Machine-learning estimates, not calculations

## hafnon (HfSiO$_{4}$), interstitial nickel paired with a substitutional boron impurity at the silicon site
surrogate DFT-HSE06 results
remark: shallow levels aren't counted
transition level ε(3+/2+) measured from the VBM: 0.18 eV

## h-BN (P63/mmc), vacancy of B next to interstitial F
ML-estimated DFT-HSE06 results
remark: shallow levels aren't counted
transition level ε(0/-) measured from the VBM: 2.36 eV

## ordered Hf$_{0.5}$Zr$_{0.5}$O$_{2}$ (Pc), substitutional yttrium impurity at the zirconium site paired with a substitutional tungsten impurity at the zirconium site, chemically ordered alloy
estimated DFT-HSE06 results
remark: shallow levels aren't counted
transition level ε(0/-) measured from the VBM: 3.74 eV

## wurtzite AlN (P63mc), Nb on Al's site next to a vacancy of N
ML-predicted DFT-HSE06 results
remark: shallow levels aren't counted
transition level ε(2+/+) measured from the VBM: 2.55 eV

## ferroelectric orthorhombic HfO$_{2}$, interstitial lithium paired with a substitutional silicon impurity at the hafnium site
ML-predicted DFT-HSE06 results
remark: shallow levels aren't counted
transition level ε(2+/+) measured from the VBM: 0.69 eV

## diamond-cubic Ge (Fd-3m), Zn on Ge's site next to interstitial Cr
ML-estimated DFT-HSE06 results
remark: shallow levels aren't counted
transition level ε(0/-) measured from the VBM: 0.72 eV

## 2H-WSe2 (P63/mmc), Ta on W's site next to interstitial vanadium (V, which isn't a vacancy)
estimated DFT-HSE06 results
remark: shallow levels aren't counted
transition level ε(+/0) measured from the VBM: 1.23 eV

## 4H-SiC, interstitial chromium paired with a substitutional aluminum impurity at the silicon site
surrogate DFT-HSE06 results
remark: shallow levels aren't counted
transition level ε(+/0) measured from the VBM: 1.58 eV